Properties predicted by machine learning for known or invented materials

[ML-r2SCAN+rVV10] amorphous As34S41Se25 (remark: a learned potential made the glass): Young's modulus = 14 GPa
[ML-r2SCAN+rVV10 with HSE06 band edges] cubic Mg2Ge(111)/half-Heusler LiZnN(110) heterojunction: valence offset (film less substrate) = 1.2 eV
[ML-r2SCAN meta-GGA] a-Te31As30Sb25Hf14 (remark: a learned potential made the glass): static dielectric constant = 30
[ML-r2SCAN meta-GGA] Cr (Im-3m), dilute Ag solute: heat of solution from its element = 1.9 eV
[ML-r2SCAN with HSE06 band edges] Ba2Si3O8 (P21/c), Rh on Si's site, in the growth that favours it most (remark: further charges may be stable): formation energy with Fermi level in mid gap = 2.3 eV
[ML-r2SCAN meta-GGA] monoclinic ScSbN(001) surface (P21/m, monoclinic): surface energy = 0.2 J/m2
[ML-r2SCAN meta-GGA] rhombohedral Cs2NaAl3F12 (cesium sodium aluminum fluoride) (R-3m, rhombohedral), (0001)-oriented surface, from the bulk band edges: ionization energy = 7.2 eV
[ML-r2SCAN meta-GGA] a-In2O3-B2O3-Al2O3 (35 mol% B2O3 and 10 mol% Al2O3, balance In2O3) (remark: a learned potential made the glass): static dielectric constant = 11
[ML-r2SCAN meta-GGA] NbNiGa5 (P4/mmm): phonon-limited resistivity at 300 K = 24 μΩ cm
[ML-HSE06 hybrid DFT] triclinic Li15Nb2V3Se10S10 (P-1, triclinic): electronic permittivity = 4.8
[ML-r2SCAN meta-GGA] orthorhombic FePdSi2 (iron palladium silicide) (Pmma, orthorhombic): plasma frequency = 4.0 eV
[ML-r2SCAN meta-GGA] monoclinic Bi3WO7 (bismuth tungsten oxide) (C2, monoclinic): predicted band gap = 0.6 eV